Calculated results with some random noise added

Formula  System  Theory  Remark  Pair binding energy at total charge +3 [eV]
m-HfO2  1NN complex of the N_O substitutional defect with the Ca-on-Hf substitution  approximate HSE06  the host may rearrange around Ca_Hf(0); the host may rearrange around N_O(+3)  2.36